Estimates for ideal, clean interfaces

Fm-3m TiN(100) on Cmme Pb2OClF(111) | ML-estimated r2SCAN+rVV10 (remark: this method failed a lab check: work of separation) | work of separation: 0.88 J/m^2
ZrB2(11-20)/ferroelectric orthorhombic HfO2(100) interface | ML-estimated r2SCAN+rVV10 (remark: this method failed a lab check: work of separation) | work of separation: 2.32 J/m^2
Nb3Te(110)/PdCoO2(0001) interface | ML-estimated r2SCAN+rVV10 | work of separation: 5.72 J/m^2
Fm-3m TbTe(100) on P63/mmc WB2(0001) | ML-estimated r2SCAN+rVV10 | work of separation: 2.4 J/m^2